Estimates for ideal, clean interfaces

ML-r²SCAN+rVV10 predicts that the As(0001) (R-3m)/ZrGe(110) (Pnma) interface has a work of separation of 1 J/m².

ML-r²SCAN+rVV10 gives I4/mcm CuAl2(101) on R-3m KHoS2(10-14) (remark: this method failed a lab check: work of separation) a work of separation of 0.9 J/m².

ML-r²SCAN+rVV10 gives Fm-3m ScAs(100) on Im-3m Fe(110) a work of separation of 2.5 J/m².

ML-r²SCAN+rVV10 gives the Ti2AlC(0001) (P63/mmc)/NiSb2(101) (Pnnm) interface a work of separation of 3.2 J/m².